Surrogate-model predictions

Formula	Symmetry	System	Method	Result
wurtzite zinc oxide	P6₃mc	(Znᵢ + Re_{Zn}) complex	ML-estimated HSE06 hybrid DFT	pairing energy for (Re_{Zn}–Znᵢ)³⁺ formed from Re_{Zn}⁺ + Znᵢ²⁺ (positive = bound) -0.78 eV
bixbyite In2O3	Ia-3	Nb on In's site next to Re on In's site	ML-HSE06 hybrid DFT	pairing energy for (Nb_{In}–Re_{In})³⁺ formed from Nb_{In}²⁺ + Re_{In}⁺ (positive = bound) -0.51 eV
baddeleyite-type hafnium oxide	-	(Hᵢ + Ag_{Hf}) complex	ML-HSE06 hybrid DFT	pairing energy for (Ag_{Hf}–Hᵢ)⁰ formed from Ag_{Hf}⁻ + Hᵢ⁺ (positive = bound) 0.9 eV
wurtzite GaN	P63mc	Hf on Ga's site next to Mn on Ga's site	estimated HSE06 hybrid DFT	pairing energy for (Hf_{Ga}–Mn_{Ga})⁰ formed from Hf_{Ga}⁺ + Mn_{Ga}⁻ (positive = bound) 0.62 eV
4H-silicon carbide	-	(Nᵢ + Fe_{C}) complex	ML-HSE06 hybrid DFT	pairing energy for n-type limit, EF = Ec (positive = bound) 0.31 eV
sinoite (disilicon dinitride oxide)	-	(Hᵢ + Vac_{O}) complex	estimated HSE06 hybrid DFT	pairing energy for (Vac_{O}–Hᵢ)³⁻ formed from Vac_{O}²⁻ + Hᵢ⁻ (positive = bound) -0.27 eV
anatase titanium dioxide	-	(Nᵢ + P_{Ti}) complex	surrogate HSE06 hybrid DFT	pairing energy for EF = Ev + Eg/2 (positive = bound) 0.61 eV
α-quartz SiO2	P3221	C on O's site next to interstitial O	ML-estimated HSE06 hybrid DFT	pairing energy for neutral defects (positive = bound) 4.55 eV
monoclinic zirconia	P2₁/c	(Re_{Zr} + Mg_{Zr}) complex	ML-HSE06 hybrid DFT	pairing energy for (Mg_{Zr}–Re_{Zr})³⁺ formed from Mg_{Zr}⁰ + Re_{Zr}³⁺ (positive = bound) 0.3 eV
zinc-blende gallium arsenide	-	(Zr_{Ga} + Si_{As}) complex	surrogate HSE06 hybrid DFT	pairing energy for n-type limit, EF = Ec (positive = bound) 0.4 eV
CuAu-I ordered In₀.₅Ga₀.₅As	-	(Sc_{Ga} + Na_{Ga}) complex, compositionally ordered alloy	ML-predicted HSE06 hybrid DFT	pairing energy for (Na_{Ga}–Sc_{Ga})⁻ formed from Na_{Ga}⁻ + Sc_{Ga}⁰ (positive = bound) 0.02 eV
ordered Hf₀.₅Zr₀.₅O₂	Pc	(Re_{Zr} + Lu_{Hf}) complex, compositionally ordered alloy	surrogate HSE06 hybrid DFT	pairing energy for (Lu_{Hf}–Re_{Zr})⁺ formed from Lu_{Hf}⁻ + Re_{Zr}²⁺ (positive = bound) 0.43 eV
diamond cubic silicon	-	(Pt_{Si} + Pd_{Si}) complex	estimated HSE06 hybrid DFT	pairing energy for (Pd_{Si}–Pt_{Si})²⁺ formed from Pd_{Si}⁺ + Pt_{Si}⁺ (positive = bound) 0.8 eV
calcium fluoride (CaF₂)	Fm-3m	(Te_{F} + Na_{Ca}) complex	surrogate HSE06 hybrid DFT	pairing energy for neutral defects (positive = bound) 3.75 eV
B1 magnesium oxide	-	(Cl_{O} + Al_{Mg}) complex	ML-estimated HSE06 hybrid DFT	pairing energy for (Al_{Mg}–Cl_{O})⁺ formed from Al_{Mg}⁺ + Cl_{O}⁺ + e⁻ (positive = bound) 0.02 eV
β-Ga2O3	C2/m	Na on Ga's site next to a vacancy of Ga	ML-predicted HSE06 hybrid DFT	pairing energy for n-type limit, EF = Ec (positive = bound) -1.43 eV
zinc-blende gallium phosphide	F-43m	(Cᵢ + Zr_{Ga}) complex	ML-HSE06 hybrid DFT	pairing energy for (Zr_{Ga}–Cᵢ)⁰ formed from Zr_{Ga}⁺ + Cᵢ⁻ (positive = bound) 1.19 eV
IGZO (InGaZnO₄)	P2/m	(Ge_{Ga} + Ag_{Zn}) complex, compositionally ordered alloy	ML-predicted HSE06 hybrid DFT	pairing energy for neutral defects (positive = bound) 2.45 eV
zinc-blende indium phosphide	-	(I_{P} + Cd_{In}) complex	surrogate HSE06 hybrid DFT	pairing energy for neutral defects (positive = bound) 1.99 eV
β-silicon nitride	P6₃/m	(Hf_{Si} + As_{N}) complex	estimated HSE06 hybrid DFT	pairing energy for (As_{N}–Hf_{Si})⁰ formed from As_{N}⁰ + Hf_{Si}⁰ (positive = bound) -0.11 eV
α-alumina	-	(Ta_{Al} + C_{Al}) complex	ML-HSE06 hybrid DFT	pairing energy for (C_{Al}–Ta_{Al})³⁻ formed from C_{Al}³⁻ + Ta_{Al}⁰ (positive = bound) 3.27 eV
zircon-type hafnium silicate	-	(Mo_{Si} + Be_{Si}) complex	surrogate HSE06 hybrid DFT	pairing energy for (Be_{Si}–Mo_{Si})⁰ formed from Be_{Si}²⁻ + Mo_{Si}²⁺ (positive = bound) 1.58 eV
α-quartz germanium dioxide	-	(Cuᵢ + As_{O}) complex	estimated HSE06 hybrid DFT	pairing energy for neutral defects (positive = bound) 3.42 eV
tetragonal strontium titanate	-	(Sb_{Sr} + Ge_{Ti}) complex	ML-predicted HSE06 hybrid DFT	pairing energy for (Ge_{Ti}–Sb_{Sr})⁺ formed from Ge_{Ti}⁰ + Sb_{Sr}⁺ (positive = bound) 0 eV
hexagonal boron nitride	-	(Sc_{B} + Mg_{B}) complex	surrogate HSE06 hybrid DFT	pairing energy for (Mg_{B}–Sc_{B})⁺ formed from Mg_{B}⁺ + Sc_{B}⁰ (positive = bound) 1.33 eV
tetragonal rutile tin dioxide	-	(Ca_{Sn} + Al_{Sn}) complex	surrogate HSE06 hybrid DFT	pairing energy for (Al_{Sn}–Ca_{Sn})³⁻ formed from Al_{Sn}⁻ + Ca_{Sn}²⁻ (positive = bound) -0.71 eV
wurtzite AlN	P63mc	Be on Al's site next to Sr on Al's site	estimated HSE06 hybrid DFT	pairing energy for neutral defects (positive = bound) 1.14 eV
bromellite (beryllium oxide)	-	(Hf_{Be} + As_{O}) complex	estimated HSE06 hybrid DFT	pairing energy for neutral defects (positive = bound) 4.92 eV
2H-molybdenum disulfide	P6₃/mmc	(Hf_{Mo} + C_{Mo}) complex	ML-HSE06 hybrid DFT	pairing energy for (C_{Mo}–Hf_{Mo})⁻ formed from C_{Mo}⁰ + Hf_{Mo}⁻ (positive = bound) 0.85 eV
zinc-blende GaSb	F-43m	Si on Sb's site next to Sn on Ga's site	ML-predicted HSE06 hybrid DFT	pairing energy for neutral defects (positive = bound) 1.13 eV
hexagonal lanthanum oxide	P-3m1	(Mnᵢ + In_{La}) complex	estimated HSE06 hybrid DFT	pairing energy for (In_{La}–Mnᵢ)⁴⁺ formed from In_{La}⁰ + Mnᵢ⁴⁺ (positive = bound) 0.76 eV